Surrogate-model predictions

## WSe2, interstitially diffusing Mo carrying total charge +1, bulk 2H
estimated r2SCAN results
migration enthalpy: 1.43 eV

## zinc-blende ZnSe, F on Se moving with a neighbouring V_Se, q = +1
estimated HSE06 results
hopping barrier for long-range diffusion: 2.33 eV